formula; symmetry; system; theory; remark; result
a-CoMoP (atomic ratio Co:Mo:P = 50:15:35); -; -; ML-r²SCAN; a learned potential made the glass; formation energy E_f -0.28 eV/atom
Ba4Sb6O19; I23, #197; Fe incorporated on the Sb sublattice; ML-HSE; further charges may be stable; charge-state transition level (+1/0) referenced to the VBM 0.05 eV
β-(InxGa1−x)2O3 (x = 0.125)/β-AlGaO3 heterojunction on β-Al0.5Ga1.5O3(001); -; -; an ML model of a dielectric-dependent hybrid + spin-orbit coupling; this method failed a lab check; valence band discontinuity ΔEv (positive if higher in β-In0.25Ga1.75O3) 0.15 eV
Ag(100) (Fm-3m) deposited on CsPbBr3(010) (Pnma), fit 2; -; -; ML-r2SCAN+rVV10; this method failed a lab check; work of separation (WoS) 0.63 J m⁻²
CdGeAsP; I2_12_12_1, #24; vanadium incorporated on the Ge sublattice; ML-r2SCAN with HSE06 band edges; further charges may be stable; charge-state transition level (+1/0) referenced to the VBM 0.15 eV
ScAgP2Se6 in bilayer form; -; -; ML-r2SCAN+rVV10; this method failed a lab check; reversible work of separation per unit interface area 0.253 J m⁻²
La3Au4Ge4; Immm; neutral Au vacancy, Au-rich; ML-r²SCAN; -; defect formation enthalpy ΔHf 1.04 eV
Pt3Sn(111)/1L-α-In2Se3 (tetrahedral In down) junction; -; -; ML-r2SCAN+rVV10; -; work per unit area to rigidly separate the interface 0.49 J m⁻²